Surrogate-model predictions

Q: What does estimated r2SCAN+rVV10 give for the cubic ZnS(110)/BaZrO3(110) interface?
A: The work of separation W_sep is 1.08 J m⁻².

Q: What does estimated r2SCAN+rVV10 give for the In(101)–SrMoO4(112) interface (remark: this method failed a lab check: a work of adhesion's change between two substrates)?
A: The work of separation W_sep is 0.48 J m⁻².

Task: estimate the estimated r2SCAN+rVV10 result for the NbAs(101)/CuS(0001) interface.
Answer: work of separation W_sep 2.55 J m⁻²

Q: What does estimated r2SCAN+rVV10 give for the ScPdSb(110)/YNiBi(100) interface?
A: The work of separation W_sep is 1.83 J m⁻².

Q: What does estimated r2SCAN+rVV10 give for Pm-3m VIr3(100) on Fm-3m CoSi2(110)?
A: The work of separation W_sep is 5.18 J m⁻².

Q: What does estimated r2SCAN+rVV10 give for the Cr2AlC(0001)/ferroelectric orthorhombic ZrO2(210) interface (remark: this method failed a lab check: work of separation)?
A: The work of separation W_sep is 1.85 J m⁻².

Task: estimate the estimated r2SCAN+rVV10 result for the ZrRu(110)/ZnSnSb2(110) interface (remark: this method failed a lab check: work of separation).
Answer: work of separation W_sep 2.17 J m⁻²

Task: estimate the estimated r2SCAN+rVV10 result for the Be(0001)–corundum-type In2O3(01−12) interface (remark: this method failed a lab check: a work of adhesion's change between two substrates).
Answer: work of separation W_sep 2.02 J m⁻²

Q: What does estimated r2SCAN+rVV10 give for the LuMg(100)/4H SiC(11-20) interface (remark: this method failed a lab check: work of separation)?
A: The work of separation W_sep is 3.56 J m⁻².

Q: What does estimated r2SCAN+rVV10 give for the hexagonal MoS2(0001)/CsICl2(01-12) interface?
A: The work of separation W_sep is 0.21 J m⁻².

Task: estimate the estimated r2SCAN+rVV10 result for the PdSi(101)/Ba3TiS5(001) interface (remark: this method failed a lab check: work of separation).
Answer: work of separation W_sep 0.94 J m⁻²

Task: estimate the estimated r2SCAN+rVV10 result for the TaAs(101)/AgInS2(101) interface (remark: this method failed a lab check: work of separation).
Answer: work of separation W_sep 1.72 J m⁻²

Q: What does estimated r2SCAN+rVV10 give for Cmcm ZrSi2(010) on R-3m Bi2Te3(0001) (remark: this method failed a lab check: work of separation)?
A: The work of separation W_sep is 1.36 J m⁻².

Task: estimate the estimated r2SCAN+rVV10 result for Pmmn TaNi3(010) on P-3m1 Sb2Te(0001).
Answer: work of separation W_sep 2.69 J m⁻²

Task: estimate the estimated r2SCAN+rVV10 result for Fm-3m LiBr(110) on Fd-3m Ca2Ta2O7(110).
Answer: work of separation W_sep 0.61 J m⁻²

Q: What does estimated r2SCAN+rVV10 give for P-6m2 WN(10-10) on P-3m1 CaCd2Sb2(0001) (remark: this method failed a lab check: work of separation)?
A: The work of separation W_sep is 0.57 J m⁻².

Q: What does estimated r2SCAN+rVV10 give for Im-3m V(110) on Pm-3m Sc3InN(100)?
A: The work of separation W_sep is 3.14 J m⁻².

Task: estimate the estimated r2SCAN+rVV10 result for P63/mmc SrIn2P2(0001) on F-43m BeS(111)B.
Answer: work of separation W_sep 0.93 J m⁻²

Task: estimate the estimated r2SCAN+rVV10 result for Cmcm HfGe2(010) on I-42m Cu2ZnGeSe4(001) (remark: this method failed a lab check: work of separation).
Answer: work of separation W_sep 1.24 J m⁻²

Task: estimate the estimated r2SCAN+rVV10 result for P-3m1 SrMg2As2(0001) on P21/m HfSe3(101).
Answer: work of separation W_sep 0.65 J m⁻²

Q: What does estimated r2SCAN+rVV10 give for the Ta5Si3(110)/ScAlO3(001) interface (remark: this method failed a lab check: work of separation)?
A: The work of separation W_sep is 2.04 J m⁻².

Task: estimate the estimated r2SCAN+rVV10 result for Ce(111) on Ti5Si3(10−10) (Mn5Si3 structure) (remark: this method has passed no lab check, and failed one on pairs that react).
Answer: work of separation W_sep 2.77 J m⁻²

Q: What does estimated r2SCAN+rVV10 give for the YTaO4(010)/CaGeN2(110) interface?
A: The work of separation W_sep is 1.47 J m⁻².

Task: estimate the estimated r2SCAN+rVV10 result for the Ba2TiSi2O8(100)/RbTmO2(10-11) interface.
Answer: work of separation W_sep 0.76 J m⁻²

Q: What does estimated r2SCAN+rVV10 give for the Li(111)/AuZn(111) interface?
A: The work of separation W_sep is 2.58 J m⁻².

Task: estimate the estimated r2SCAN+rVV10 result for Pm-3m SrTl(110) on Pnma NiSi(001).
Answer: work of separation W_sep 2 J m⁻²

Task: estimate the estimated r2SCAN+rVV10 result for the ZrN(100)/ZrRu(110) interface.
Answer: work of separation W_sep 2.63 J m⁻²

Task: estimate the estimated r2SCAN+rVV10 result for the LaSe(100)/TaB(001) interface.
Answer: work of separation W_sep 2.6 J m⁻²

Task: estimate the estimated r2SCAN+rVV10 result for the cubic TaN(100)/Pb2OClF(010) interface (remark: this method failed a lab check: work of separation).
Answer: work of separation W_sep 0.65 J m⁻²

Task: estimate the estimated r2SCAN+rVV10 result for the Na2PtO2(011)/InN(0001)A interface.
Answer: work of separation W_sep 1.31 J m⁻²

Task: estimate the estimated r2SCAN+rVV10 result for the NiB(110)/SrPd2(100) interface.
Answer: work of separation W_sep 2.79 J m⁻²

Q: What does estimated r2SCAN+rVV10 give for the Nb3Sn(110)/HgCdTe2(100) [zincblende (110)] interface (remark: this method failed a lab check: work of separation)?
A: The work of separation W_sep is 2.52 J m⁻².